Estimated by a model fitted to DFT

Compound  Theory  Remark  Result
Au(111) on TaN-ended Ta2N(11−21) (ε-Fe2N structure)  ML-r2SCAN+rVV10  this method has passed no lab check, and failed one on pairs that react  work of interfacial separation per unit area 3.12 J m-2
film of P4/mmm FePt(001) on P63/mmc LaSeF(10-10)  ML-r2SCAN+rVV10  this method failed a lab check: work of separation  interface separation energy 0.79 J m-2
film of Pm-3m HfIr3(111) on R-3m Ti5Al2C3(0001)  ML-r2SCAN+rVV10  -  interface separation energy 5.63 J m-2
film of P6/mmm LaZn5(0001) on P213 RhSi(110)  ML-r2SCAN+rVV10  -  interface separation energy 2.61 J m-2